ML-r²SCAN+rVV10 with HSE06 band edges predicts that SnS monolayer supported on IrO2(110) (remark: this method failed a lab check) has an electron barrier of 1.14 eV. ML-r²SCAN+rVV10 with HSE06 band edges predicts that MoTe2 monolayer supported on Ag(110) (remark: this method failed a lab check) has an electron barrier of 0.40 eV. ML-r²SCAN+rVV10 with HSE06 band edges predicts that monolayer antimonene on HfTe2 (remark: this method failed a lab check) has an electron barrier of 1.39 eV. ML-r²SCAN+rVV10 with HSE06 band edges predicts that MoSe2 monolayer supported on Cr(110) (remark: this method failed a lab check) has an electron barrier of 0.81 eV. ML-r²SCAN+rVV10 with HSE06 band edges gives monolayer GaS on RhTe2 (remark: this method failed a lab check) an electron barrier of 1.34 eV. ML-r²SCAN+rVV10 with HSE06 band edges predicts that PtTe2 monolayer supported on Mo(110) (remark: this method failed a lab check) has an electron barrier of 1.01 eV. ML-r²SCAN+rVV10 with HSE06 band edges gives PdSe2 monolayer supported on graphite (remark: this method failed a lab check) an electron barrier of 0.99 eV. ML-r²SCAN+rVV10 with HSE06 band edges predicts that monolayer antimonene on Zn(0001) (remark: this method failed a lab check) has an electron barrier of 0.71 eV. ML-r²SCAN+rVV10 with HSE06 band edges gives monolayer BiOCl on Cd(10-10) (remark: this method failed a lab check) an electron barrier of -0.29 eV. ML-r²SCAN+rVV10 with HSE06 band edges predicts that PtS2 monolayer supported on AuIn2(111) (remark: this method failed a lab check) has an electron barrier of 0.81 eV. ML-r²SCAN+rVV10 with HSE06 band edges gives Bi2Te3 monolayer supported on Fe(110) (remark: this method failed a lab check) an electron barrier of -0.71 eV. ML-r²SCAN+rVV10 with HSE06 band edges gives WSi2N4 monolayer supported on Ag(110) (remark: this method failed a lab check) an electron barrier of 0.50 eV. ML-r²SCAN+rVV10 with HSE06 band edges predicts that PdS2 monolayer supported on AuIn2(111) (remark: this method failed a lab check) has an electron barrier of 0.48 eV. ML-r²SCAN+rVV10 with HSE06 band edges gives Bi2Te3 monolayer supported on W(110) (remark: this method failed a lab check) an electron barrier of -0.61 eV. ML-r²SCAN+rVV10 with HSE06 band edges predicts that monolayer InSe on Tl(0001) (remark: this method failed a lab check) has an electron barrier of 0.04 eV. ML-r²SCAN+rVV10 with HSE06 band edges gives WSSe monolayer (S side down) supported on HfTe2 (remark: this method failed a lab check) an electron barrier of 0.84 eV.